Neural-network predictions:

| Compound | Symmetry | Case | Functional | Remark | Result |
|---|---|---|---|---|---|
| orthorhombic TiNb5(010) | Cmmm | - | ML-RPBE | - | oxygen adsorption energy calculated with the RPBE functional -2.5 eV |
| In0.625Ga0.375P0.625Sb0.375/Hg0.3125Cd0.625Mg0.0625Se0.0625Te0.9375 heterostructure on a (110) Al0.0625Ga0.9375Sb substrate | - | - | ML-HSE06 + spin-orbit coupling | this method failed a lab check | conduction band offset of Hg0.3125Cd0.625Mg0.0625Se0.0625Te0.9375 with respect to In0.625Ga0.375P0.625Sb0.375 0.4 eV |
| amorphous Si70Ba25Y5 oxynitride with 16% N | - | - | ML-r2SCAN+rVV10 | a learned potential made the glass | tensile modulus 71 GPa |
| orthorhombic Ca6Y3Mg6PdAu2 | Cmcm | - | ML-PBEsol + spin-orbit coupling | - | electron-phonon resistivity at 300 K 59 μΩ cm |
| LaInSb | P63/mmc | - | ML-r²SCAN | - | bulk modulus K 52 GPa |
| tetragonal TiAl3(001) grown on orthorhombic Ni2Ge(101), lattice match 3 | - | - | ML-r2SCAN+rVV10 | this method failed a lab check | ideal work of separation (W_sep) 3.9 J m-2 |
| Ge0.9375Sn0.0625/Si0.03125Ge0.96875 heterostructure on a (001) Ge substrate | - | - | ML-HSE06 + spin-orbit coupling | this method failed a lab check | conduction band offset of Si0.03125Ge0.96875 with respect to Ge0.9375Sn0.0625 0.1 eV |
| hexagonal Ti2Al5Fe3NiPt3 | P6_3/mmc | - | ML-r²SCAN | - | shear modulus μ 71 GPa |
| CaNbO2N | Cm | - | ML-r²SCAN | - | electron effective mass m* 0.8 m₀ |
| GaN/In0.125Al0.75Ga0.125N heterostructure on a (10−10) ZnO substrate | - | - | ML-HSE06 + spin-orbit coupling | this method failed a lab check | valence band offset of GaN with respect to In0.125Al0.75Ga0.125N 0.3 eV |
| triclinic C19K14NOPS | P-1 | - | ML-r2SCAN+rVV10 | - | electron effective mass m* 2.4 m₀ |
| Mg3Nb(PO4)4 | Pm | - | ML-r2SCAN+U | - | shear modulus μ 44 GPa |
| trigonal SrMg2N2(0001)/rhombohedral NaLuS2(10-14) heterointerface | - | - | ML-r2SCAN+rVV10 with HSE06 band edges | - | valence band offset of SrMg2N2 with respect to NaLuS2 0.8 eV |
| tetragonal MgBeSi2P4 | I-4 | - | ML-r²SCAN | - | high-frequency dielectric constant 8 |
| Si22As16S62 glass (at.%) | - | - | ML-r2SCAN+D3 | a learned potential made the glass | formation energy -0.4 eV/atom |
| orthorhombic Hf2Ge(210) | Pnma | - | ML-RPBE | - | nitrogen adsorption energy calculated with the RPBE functional -2.7 eV |
| hexagonal MoP(10-10)/rhombohedral Ga7Te10(01-12) interface | - | - | ML-r2SCAN+rVV10 with HSE06 band edges | this method failed a lab check | barrier height ΦBn 0.9 eV |
| hexagonal Ba7I2F12 | P-6 | - | ML-r²SCAN | - | valence-band hole effective mass 4 m₀ |
| monoclinic zinc diphosphide | P2_1/c | platinum interstitial (Pt(i)) | an ML model of the study of a defect (r2SCAN, against HSE06's band edges) | further charges may be stable | E_f(defect) at EF = (EV + EC)/2 for the most favorable chemical potentials 2.4 eV |
| rhombohedral ordered GaSb0.5As0.5 | R3m | - | ML-r2SCAN+rVV10 | - | predicted band gap 0.0 eV |
| amorphous Si38Al34B28 oxynitride with 23% N | - | - | ML-r²SCAN | a learned potential made the glass | static relative permittivity εr 5.9 |
| monoclinic IrNb3S8(20-1) | C2/c | - | ML-r2SCAN+rVV10 | - | WF 5.6 eV |
| Ge15Sb15Te12Se58 glass (at.%) | - | - | ML-r2SCAN+D3 | a learned potential made the glass | formation energy -0.1 eV/atom |
| ZrO2–Y2O3–TiO2–SiO2 glass (40.7 mol% ZrO2, 16.3 mol% Y2O3, 31.4 mol% TiO2, 11.6 mol% SiO2) | - | - | ML-r²SCAN | a learned potential made the glass | static relative permittivity εr 21 |